A fitted model's guesses (not simulated directly):

At the ML-r2SCAN+rVV10 level, I-42m Cu2HgSiTe4(001) on P63/mmc TlInS2(0001) (remark: this method failed a lab check) shows a work of separation of 0.38 J/m2.
According to ML-r2SCAN+rVV10, F-43m NdPdBi(100) on Fm-3m Pd(111) (remark: this method failed a lab check) has a work of separation of 2.82 J/m2.